Every entry in this file is a machine-learned estimate of what the listed functional would return, not a calculated or measured result. Some random noise has been added.

Property: work of separation after relaxation; system: PbO(001) (litharge structure) covered first with 0.42 ML of S and then with Pt3Sn(111) (remark: not checked against measurements); ML-r2SCAN value: 0.2 J/m².
The ML-r2SCAN number for the work of separation after relaxation of an interface holding O at 4.9 atoms per nm² between In(101) and TiSi2(010) (C54 structure) (remark: not checked against measurements) is 1.01 J/m².
The ML-HSE06 pair stabilization energy (energy saved by combining two neutral defects into a neutral complex) for a single Al interstitial immediately neighbouring substitutional Cd on the Si site in SiGe, ordered as zinc blende (the real alloy is random) is 1.7 eV.
ML-HSE06 predicts the neutral binding energy (referenced to the two isolated neutral defects, positive if pairing is favoured) for the Zr interstitial directly beside a single Au atom replacing Ga in In0.5Ga0.5As, with In and Ga in alternate (001) planes (the real alloy is mostly random) to be 1.6 eV.
In ML-r2SCAN, the segregation energy (dopant energy at the best interface site minus that inside the semiconductor) associated with the Pd interstitial in the interfacial region of Ni2B (relaxed from COD 1511265)/Si(001) (remark: an idealized interface) is -1.4 eV.
In this work, the interfacial dopant segregation energy for an extra Sc atom between lattice sites in the interfacial region of SrGe/Si(110) (remark: an idealized interface) at the ML-r2SCAN level is -1.3 eV.
Density functional theory with ML-HSE06 puts the pair binding energy (energy of the isolated neutral defects minus that of the neutral pair) for B at a site normally held by Ge as a nearest neighbour of a single C interstitial in SiGe at about 1.9 eV.
ML-HSE06 predicts the pair stabilization energy (energy saved by combining two neutral defects into a neutral complex) for a pair of adjacent defects in Si3N4 (P63/m) comprising the Na_i defect and the In_Si substitutional defect to be 5.21 eV.
The ML-HSE06 pair stabilization energy (energy saved by combining two neutral defects into a neutral complex) for the nearest-neighbour configuration of Re at a site normally held by Si and O substituting for Si in silicon is 2.3 eV.
In the ML-HSE06 description of Nb at an interstitial site paired with the La_Si substitutional defect at nearest-neighbour distance in Si (Fd-3m), the pair binding energy (energy of the isolated neutral defects minus that of the neutral pair) is 2.36 eV.
